Estimates, from a fitted model

# ML-estimated elastic stiffness constant C33 [GPa]; ML-estimated melting point [K]; ML-estimated hardness [gigapascals]; ML-estimated heat of formation [eV/atom]; ML-estimated Young's modulus [GPa]
PrCr2Ge2Ru is 170, 1500, 6.1, -0.46, 146
La$_{1.59}$Sr$_{0.41}$CuO$_{4}$ is 250, 1900, 6.8, -2.82, 181
Nd$_{0.2}$Tb$_{1.8}$ (P6$_{3}$/mmc) is 71, 1500, 0.65, -0.08, 53
K$_{7}$Sc$_{2}$Te$_{2}$I$_{21}$ is 20, 750, 0.68, -1.08, 14.4
Sr$_{2}$V$_{2}$Ni$_{2}$H$_{4}$O$_{11}$ is 120, 1200, 4.22, -2.03, 95
Ta0.02Ti0.98O2 is 380, 2100, 8.3, -3.27, 261
LiEuS$_{2}$ is 90, 1500, 2.28, -1.95, 66
InCS$_{3}$ is 34, 870, 1.63, -0.28, 36.6
Tb0.75La0.25 (P63/mmc) is 67, 1400, 0.59, -0.06, 48.3
GdBIrC is 300, 2100, 9.2, -0.63, 209
Ba$_{2}$Gd$_{6}$IrO$_{13}$ is 220, 2200, 8.0, -3.27, 152
Fe$_{0.99}$Mn$_{0.01}$O$_{2}$H$_{2}$ is 69, 840, 3.00, -1.21, 73
B$_{1.9}$Te$_{0.1}$Y is 290, 2300, 13.4, -0.78, 296
HfSnRuS6 is 53, 1300, 3.07, -0.91, 70
LaPS$_{4}$ is 74, 1300, 2.18, -1.34, 48.8
Ti1.15Bi0.85 is 140, 1400, 3.07, -0.35, 91
Mg$_{0.0422}$Zn$_{0.0018}$Hf$_{0.044}$Al$_{0.912}$N is 340, 2400, 16.9, -1.62, 279
Na$_{30}$As$_{9}$PbI$_{5}$ is 40, 1100, 1.41, -0.73, 30.8
Re0.9Pt0.1 (P63/mmc) is 686, 3100, 8.1, -0.14, 488
YNiAg2F7 is 100, 980, 2.37, -2.61, 60
Ba$_{4}$MgRe$_{2}$O$_{12}$ is 180, 1700, 7.4, -2.65, 138
CsCuI3 (P63/mmc) is 27, 700, 0.78, -0.90, 15.3
hafnium tetraboride is 490, 3100, 26.8, -0.62, 449
fluorine is 11, 78, 0.52, -0.22, 8.9